Compound; Symmetry; Theory; Largest atomic moment [μB]
tetragonal MnNi12Cr3; P4/mmm; ML-PBEsol; 2.88